Surrogate-model predictions

crystal  method  remark  W<sub>sep</sub> [J/m²]
F-43m ScNiSb(110) on P21/c SrBiO3(010)  estimated r²SCAN+rVV10  -  2.96
orthorhombic FeAl<sub>6</sub>(111)/orthorhombic Ag<sub>2</sub>GeS<sub>3</sub>(100)  estimated r²SCAN+rVV10  this method failed a lab check: work of separation  1.17
P6/mmm ThNi2(10-10) on P63/mmc Co(10-11)  estimated r²SCAN+rVV10  -  3.82
bcc Cr(100)/tetragonal Ba<sub>2</sub>SnO<sub>4</sub>(001)  estimated r²SCAN+rVV10  this method failed a lab check: work of separation  0.94
P63/mmc WB2(0001) on R-3m Ca2AsI(0001)  estimated r²SCAN+rVV10  this method failed a lab check: work of separation  0.7
R-3m Sr3V2O8(01-12) on Pnma LaCrO3(001)  estimated r²SCAN+rVV10  -  1.6
orthorhombic PtSi(101)/hexagonal BeO(10-10)  estimated r²SCAN+rVV10  this method failed a lab check: work of separation  0.86
pyroxene-type BiGaO<sub>3</sub>(100)/Ruddlesden-Popper Ba<sub>2</sub>ZrS<sub>4</sub>(001)  estimated r²SCAN+rVV10  -  1.12
rock-salt InTe(111)/MAX-phase V<sub>2</sub>GaC(0001)  estimated r²SCAN+rVV10  -  2.61
tetragonal V<sub>3</sub>B<sub>2</sub>(100)/cubic AlAs(110)  estimated r²SCAN+rVV10  this method failed a lab check: work of separation  3.32
Re(0001) on SiC(10−10) (4H structure)  estimated r²SCAN+rVV10  this method failed its lab check  3.62
bcc Nb(100)/tetragonal Ga<sub>2</sub>Te<sub>5</sub>(101)  estimated r²SCAN+rVV10  this method failed a lab check: work of separation  3.16
Im-3m K(110) on P63/mmc V2AlC(10-10)  estimated r²SCAN+rVV10  -  0.82
fcc Ag(110)/orthorhombic CrB(010)  estimated r²SCAN+rVV10  -  2.82
Pnnm CrB4(001) on P212121 BaGeO3(001)  estimated r²SCAN+rVV10  this method failed a lab check: work of separation  1.45
cubic InP(110)/rhombohedral NaInSe<sub>2</sub>(10-14)  estimated r²SCAN+rVV10  -  0.61
body-centered tetragonal In(101)/B2 VTc(110)  estimated r²SCAN+rVV10  -  2.98
Zn(0001) on VSi-ended V3Si(001) (A15 structure)  estimated r²SCAN+rVV10  this method has passed no lab check, and failed one on pairs that react  2.75
tetragonal VNi<sub>3</sub>(001)/L12 NbRh<sub>3</sub>(100)  estimated r²SCAN+rVV10  -  5.16
C15 YPt<sub>2</sub>(110)/cubic InSb(110)  estimated r²SCAN+rVV10  this method failed a lab check: work of separation  2.06
orthorhombic ScSi(001)/trigonal Sb<sub>2</sub>Te(0001)  estimated r²SCAN+rVV10  -  0.91
tetragonal Pr<sub>2</sub>O<sub>2</sub>Te(103)/cubic Gd<sub>3</sub>Ga<sub>5</sub>O<sub>12</sub>(110)  estimated r²SCAN+rVV10  -  1.48
tetragonal Ta<sub>2</sub>Ni(110)/hexagonal SrCuAs(0001)  estimated r²SCAN+rVV10  this method failed a lab check: work of separation  1.25
Fe(110)/scheelite-type BaWO<sub>4</sub>(001)  estimated r²SCAN+rVV10  this method failed a lab check: a work of adhesion's change between two substrates  1.07
I-42d ZnGeAs2(101) on Pm-3m BaZrO3(110)  estimated r²SCAN+rVV10  -  0.8
orthorhombic NiGe(101)/cubic TiN(100)  estimated r²SCAN+rVV10  -  1.95
tetragonal Ti<sub>5</sub>Se<sub>4</sub>(110)/cubic Ge(111)  estimated r²SCAN+rVV10  this method failed a lab check: work of separation  1.07
hexagonal LaGa<sub>2</sub>(10-12)/cubic CsH(110)  estimated r²SCAN+rVV10  this method failed a lab check: work of separation  0.9
Fd-3m YNi2(100) on P42/mmc PtS(112)  estimated r²SCAN+rVV10  this method failed a lab check: work of separation  4.12
cubic LuMg(110)/tetragonal TaO<sub>2</sub>(100)  estimated r²SCAN+rVV10  -  2.14
hexagonal Zn(0001)/rhombohedral Sb(0001)  estimated r²SCAN+rVV10  -  0.55
rhombohedral Cs<sub>2</sub>O(0001)/orthorhombic TlAgTe(001)  estimated r²SCAN+rVV10  -  0.3